Surrogate-model predictions

hexagonal YGa2(0001) covered by orthorhombic PtSi(101) was studied in ML-r²SCAN+rVV10, where its work of separation equals 3.2 J m-2. Within ML-r²SCAN+rVV10, cubic Ge(111) covered by hcp Lu(10-10) (remark: this method failed a lab check: work of separation) is found to have a work of separation of 2.9 J m-2. Within ML-r²SCAN+rVV10, hexagonal ZnO(11-20) covered by monoclinic InGa3N4(010) [wurtzite (11-20)] is found to have a work of separation of 3.3 J m-2. tetragonal Sn(100) covered by trigonal Co2AlSi2(01-11) was studied in ML-r²SCAN+rVV10, where its work of separation equals 1.8 J m-2. orthorhombic AlInN2(100) [wurtzite (11-20)] covered by hexagonal Tb(10-10) was studied in ML-r²SCAN+rVV10 (remark: this method failed a lab check: work of separation), where its work of separation equals 3.1 J m-2. Within ML-r²SCAN+rVV10, R-3m PdCoO2(01-12) on Imma BaAg2(011) is found to have a work of separation of 1.6 J m-2. Ibam V6Si5(011) on Cmcm TaB(010) was studied in ML-r²SCAN+rVV10, where its work of separation equals 4.8 J m-2. hexagonal PbI2(0001) covered by hexagonal Be(0001) was studied in ML-r²SCAN+rVV10 (remark: this method failed a lab check: work of separation), where its work of separation equals 0.2 J m-2.